Machine-learning estimates, not calculations

{"formula": "ZnCl2(100) on a LaCuO2(01-12) substrate", "xc": "estimated r²SCAN+rVV10", "work of separation [J/m²]": 1.1}
{"formula": "Cmcm ScGe(001) on P4/mmm BaNb4O6(100)", "xc": "estimated r²SCAN+rVV10", "work of separation [J/m²]": 2.1}
{"formula": "Co2MnSn(100) on a Cu2ZnGeTe4(001) substrate", "xc": "estimated r²SCAN+rVV10", "remark": "this method failed a lab check: work of separation", "work of separation [J/m²]": 2.4}
{"formula": "P21212 Pd7Se4(010) on P4/nmm BaHCl(101)", "xc": "estimated r²SCAN+rVV10", "remark": "this method failed a lab check: work of separation", "work of separation [J/m²]": 0.9}
{"formula": "P63/mmc BaAgSb(0001) on P-3m1 BaMg2Sb2(0001)", "xc": "estimated r²SCAN+rVV10", "work of separation [J/m²]": 1}
{"formula": "V2Se9(110) on an InGaO3(11-20) substrate", "xc": "estimated r²SCAN+rVV10", "work of separation [J/m²]": 0.4}
{"formula": "Mo3Ge(100) on a TbTe(100) substrate", "xc": "estimated r²SCAN+rVV10", "work of separation [J/m²]": 2}
{"formula": "ZrRu(111) on a CuGaSe2(110) substrate", "xc": "estimated r²SCAN+rVV10", "remark": "this method failed a lab check: work of separation", "work of separation [J/m²]": 2.6}
{"formula": "V2O5(001) on a ScVO4(100) substrate", "xc": "estimated r²SCAN+rVV10", "work of separation [J/m²]": 0.5}
{"formula": "Pt(001) on TiSi(210) (FeB structure)", "xc": "estimated r²SCAN+rVV10", "remark": "this method has passed no lab check, and failed one on pairs that react", "work of separation [J/m²]": 4.7}
{"formula": "film of Ba(110) on Ni2B(101) (CuAl2 type)", "xc": "estimated r²SCAN+rVV10", "remark": "this method has passed no lab check, and failed one on pairs that react", "work of separation [J/m²]": 2.5}
{"formula": "Pm-3m TiRe(110) on Fm-3m ZrO2(111)", "xc": "estimated r²SCAN+rVV10", "remark": "this method failed a lab check: work of separation", "work of separation [J/m²]": 2.2}
{"formula": "YMg(100) on a CoSi(100) substrate", "xc": "estimated r²SCAN+rVV10", "work of separation [J/m²]": 3.1}
{"formula": "IrF3(0001) on a Te2O5(001) substrate", "xc": "estimated r²SCAN+rVV10", "work of separation [J/m²]": 0.9}
{"formula": "Cu3Sn(001) on a BaMoO3(110) substrate", "xc": "estimated r²SCAN+rVV10", "work of separation [J/m²]": 0.8}
{"formula": "R-3m CuGaO2(01-12) on Pbcm CaNb2O4(100)", "xc": "estimated r²SCAN+rVV10", "work of separation [J/m²]": 1.3}
{"formula": "ScS(100) on a Ni3B(010) substrate", "xc": "estimated r²SCAN+rVV10", "work of separation [J/m²]": 2.7}
{"formula": "BaSe(100) on a MgTa2O6(100) substrate", "xc": "estimated r²SCAN+rVV10", "work of separation [J/m²]": 0.7}
{"formula": "film of Re(0001) on Ti-terminated Ti3AlC2(0001) (312 MAX type)", "xc": "estimated r²SCAN+rVV10", "remark": "this method has passed no lab check, and failed one on pairs that react", "work of separation [J/m²]": 5.2}
{"formula": "P42/mmc PtS(110) on Fd-3m ZnFe2O4(111)", "xc": "estimated r²SCAN+rVV10", "work of separation [J/m²]": 1.4}
{"formula": "Pt(111) on an Y2SiO5(11-1) substrate", "xc": "estimated r²SCAN+rVV10", "remark": "this method failed a lab check: work of separation", "work of separation [J/m²]": 1.2}
{"formula": "TmIn3(100) on a TiSi(001) substrate", "xc": "estimated r²SCAN+rVV10", "work of separation [J/m²]": 2.2}
{"formula": "film of Ru(0001) on CaSnO3(001) (orthorhombic perovskite type)", "xc": "estimated r²SCAN+rVV10", "remark": "this method failed a lab check: a work of adhesion's change between two substrates", "work of separation [J/m²]": 2.3}
{"formula": "LiTl(110) on a Ni2Si(101) substrate", "xc": "estimated r²SCAN+rVV10", "work of separation [J/m²]": 2.1}